README: all listed values are machine-learned estimates of what the stated method would give and should not be cited as calculations or measurements. Some random noise has been added.

With the ML-estimated DFT-HSE06 functional, the total cluster binding energy for the vacancy-dopant cluster Ga2Se2V in diamond-cubic Ge (remark: all defects neutral) works out to about 5.61 eV.
Q: What is the ML-estimated DFT-HSE06 vacancy-dopant cluster binding energy (amount by which the neutral cluster lies below all its isolated neutral parts) for the vacancy-dopant cluster SeSi2V in diamond-cubic Ge (Fd-3m)? A: 3.13 eV.
[ML-estimated DFT-r2SCAN] The relaxed separation work for Be(0001) on NiSi₂(110) with B at 9.8 atoms per nm² trapped beneath the film (remark: not checked against measurements) is about 1.5 J/m2.
The binding energy (positive if they attract) (between neutral defects) obtained with ML-estimated DFT-HSE06 for the B_i–Sc_Ge pair in zincblende Si0.5Ge0.5 (ordered alloy phase) is 4.21 eV.
For reference, the ML-estimated DFT-HSE06 pair binding energy (neutral defects, positive means attraction) for Cd on a lattice site complexed with Sr on a lattice site in Ge is about 1.74 eV.
Next is an interface between EuSi₂ (ThSi2 type) and SiGe(001) containing the Sn-on-Si substitution (remark: an idealized interface), where ML-estimated DFT-r2SCAN puts the interfacial segregation energy (energy at the preferred interface site, taking the semiconductor interior as zero) at -0.2 eV.
We report the ML-estimated r2SCAN+rVV10 relaxed separation work (lower of the values for leaving the impurity on the film or on the substrate) for the Al(111)-on-Zr-terminated ZrB₂(0001) interface carrying 3.3 H atoms per square nanometre (remark: this method has passed no lab check, and failed one on pairs that react) as 2.90 J/m2.
At the ML-estimated r2SCAN+rVV10 level, the work of adhesion (energy per area to part the interface into relaxed surfaces, leaving the impurity where the energy is lower) for the W(110)/TiC(001) boundary decorated with C at an areal density of 13.1 nm^-2 (remark: this method has passed no lab check, and failed one on pairs that react) is about 2.8 J/m2.
Next is a single Bi atom replacing Si at an interface site in the Pd/SiGe(001) stack (remark: an idealized interface), where ML-estimated DFT-r2SCAN puts the segregation energy (best interface site versus semiconductor bulk, negative values favour pile-up) at -1.4 eV.
The ML-estimated DFT-HSE06 prediction for the vacancy-dopant cluster binding energy (amount by which the neutral cluster lies below all its isolated neutral parts) of a cluster of two As and one B substituted next to a vacancy in diamond-cubic germanium is 3.32 eV.
We report the ML-estimated DFT-HSE06 Eb for neutral pair from neutral constituents (> 0 is attractive) for the H-Si pair (H_i–Si_W) in 2H-tungsten diselenide (P63/mmc, no. 194) as 1.2 eV.
For the defect in diamond cubic Si made by adding a single Li interstitial to the dopant-decorated vacancy TeV (remark: all defects neutral), the interstitial trapping energy expected from ML-estimated DFT-HSE06 is about 1.6 eV.
The E_b (energy cost of separating the pair) for neutral defects that ML-estimated DFT-HSE06 assigns to a complex of Sc-site Na and a Ta interstitial in C-type Sc2O3 is 6.66 eV.
Note that the ML-estimated DFT-HSE06 complex binding energy (energy released on pairing) for neutral defects for the V_Si–Feᵢ complex in Si is 3.3 eV.
According to ML-estimated DFT-r2SCAN, the segregation energy (dopant energy at the best interface site minus that inside the semiconductor) for an interstitial Ru atom at the interface between GdSi₂ (ThSi2 type) and Si(001) (remark: an idealized interface) equals -3.0 eV.
With ML-estimated DFT-r2SCAN, the segregation energy for Sb on the Ge sublattice at the buried interface of a-SiO₂-covered Ge(001) (remark: an idealized interface; a learned potential made the glass) is -0.2 eV.
